Rough figures, taken from calculations and perturbed at random.

[approximate r2SCAN meta-GGA] The ΔG$_{seg}$ at grain boundaries for Ba in the Au matrix (T = 550 K) is -1.68 eV.
The approximate r2SCAN meta-GGA data give the ΔG$_{seg}$ at grain boundaries for P in the Co matrix (T = 400 K) as -1.28 eV.
For Tl in Ta at 750 K, approximate r2SCAN meta-GGA gives the ΔG$_{seg}$ at grain boundaries as about -0.5 eV.
Based on approximate r2SCAN meta-GGA, the ΔG$_{seg}$ at grain boundaries for Cd in the Cu matrix (T = 700 K) is estimated at about -0.12 eV.
